These notes report only estimates from a machine-learned model of what the named methods would give, not calculations or measurements. Some random noise has been added.

What does ML-predicted HSE06 give for the E$_{b}$ (neutral defects, energy released on pairing) of Se on Si's site next to interstitial O in diamond cubic Si (Fd-3m)? 1.1 eV.
Q: What is the ML-predicted r2SCAN interfacial segregation energy (energy at the preferred interface site, taking the semiconductor interior as zero) for an interface between Pb and Si(110) containing a single aluminum atom replacing Si (remark: an idealized interface)? A: -1.0 eV.
The complex binding energy (neutral defects, positive if bound) for Te on As's site next to interstitial Cu in CuAu-I ordered InGaAs2 (P-4m2, an ordered alloy), according to ML-predicted HSE06, is 0.0 eV.
Q: What is the ML-predicted r2SCAN segregation energy per dopant atom for the zirconium interstitial at an interface site in the Ga/SiGe(100) stack (remark: an idealized interface)? A: -2.0 eV.
